Neural-network predictions for possibly hypothetical materials (not simulated directly):

RuSc on top of amorphous ZrO₂
functional: ML-r2SCAN
remark: a learned potential made the glass; this method failed a lab check
effective gate work function φm,eff: 3.69 eV